ML-r²SCAN predicts that orthorhombic BaNiLa2S4 [No. 63] has an electronic band gap at the r2SCAN level without SOC of 0.34 eV. ML-r²SCAN predicts that tetragonal Sr9CuS3O19 [No. 130] has an electronic band gap at the r2SCAN level without SOC of 1.31 eV. ML-r²SCAN predicts that trigonal SrGe2AsPbF13 [No. 164] has an electronic band gap at the r2SCAN level without SOC of 5.04 eV. ML-r²SCAN gives C6H13ClP2 [Cmc21] an electronic band gap at the r2SCAN level without SOC of 4.35 eV.